None of the values below was calculated or measured; each is a machine-learned estimate of what the named method would yield. Some random noise has been added.

At the surrogate HSE06 level, the interstitial trapping energy for the complex formed when one Fe atom in an interstitial position joins the vacancy-centred SnV cluster in diamond-cubic germanium (remark: all defects neutral) is 3.0 eV.
For the overall cluster binding energy (all species neutral, positive when more stable than the fully separated parts) of a complex of one vacancy and one Ga and three P on adjoining lattice sites in diamond-cubic Ge, surrogate HSE06 yields 4.8 eV.
This section concerns the Cl interstitial held at a cluster of two As substituted next to a vacancy in Si (elemental silicon) (remark: all defects neutral), whose interstitial trapping energy in surrogate HSE06 is 3.5 eV.
Note on the Cd_Si-As_Si associate in Si-I: binding energy Eb (positive if bound) for neutral pair from neutral constituents with surrogate HSE06 is about 1.8 eV.
In the surrogate HSE06 description of the B3V cluster in Ge with Cl at an interstitial site attached, the neutral-interstitial binding energy is 4.5 eV.
Surrogate HSE06 | a complex of a Ni substitutional on Ge and a F interstitial defect in zinc blende Si₀.₅Ge₀.₅ (long-range-ordered alloy) | binding energy of the complex (neutral pair from neutral constituents, positive = bound) | 0.8 eV
Evaluating the binding energy (positive if they attract) (between neutral defects) for the N_i–H_Si center in zinc-blende Si0.5Ge0.5 (F-43m, alloy in an ordered configuration) with surrogate HSE06 gives 2.3 eV.
As for an Al interstitial defect complexed with a substitutional W impurity (Alᵢ–W_{Ge}) in germanium, the binding energy (positive if they attract) (between neutral defects) with surrogate HSE06 comes out at 2.10 eV.
With exchange and correlation described by surrogate HSE06, the binding energy of the added interstitial for a vacant site bordered by one Zn in substitutional positions in diamond cubic Si (Fd3̄m) with F at an interstitial site attached (remark: all defects neutral) is 2.8 eV.
The table lists the surrogate HSE06 binding energy (positive if they attract) (between neutral defects) for In on Si's site next to Pt on Si's site in zinc-blende SiGe (F-43m, an ordered alloy) as about 0.27 eV.
We report the surrogate HSE06 binding energy (positive if they attract) (between neutral defects) for Li on Si's site next to interstitial W in zinc-blende SiGe (F-43m, an ordered alloy) as 2.3 eV.
The surrogate HSE06 prediction for the total association energy (energy released when the vacancy and all dopants come together, all species neutral) of a cluster of one Al and two Mg substituted next to a vacancy in germanium (Ge) is 3.1 eV.
